# Learned estimates of DFT results for real and hypothetical materials

formula  symmetry  functional  remark  result
Co0.64B0.22Mo0.14 glass  -  ML-r²SCAN  a learned potential made the glass  density 8.65 g/cm³
NiS(02-21)/ZnO(10-10)  -  ML-r2SCAN+rVV10  this method failed a lab check  work of separation 1.01 J/m²
amorphous Mg2Y2O5 on monolayer MoSe2  -  ML-r2SCAN with hybrid band edges  a learned potential made the glass; this method failed a lab check  electron barrier 2.89 eV
Zn4Si3HgS11  I-4, tetragonal  ML-r2SCAN+rVV10  -  estimated band gap 2.75 eV